Estimated by a model fitted to DFT

monoclinic SrBiO3 (011) with an α-Li2O (111) overlayer by estimated r2SCAN+rVV10 -> work of separation (WoS) 0.7 J/m²
P63mc ZnO(10-10) on P63/mmc LiO(10-10) by estimated r2SCAN+rVV10 -> work of separation (WoS) 0.86 J/m²
R-3m RbSmO2(10-14) on Pmc21 AlGaN2(010) [wurtzite (10-10)] by estimated r2SCAN+rVV10 -> work of separation (WoS) 1.17 J/m²
trigonal PtSe2 (0001) with a tetragonal FePt (100) overlayer by estimated r2SCAN+rVV10 -> work of separation (WoS) 1.84 J/m²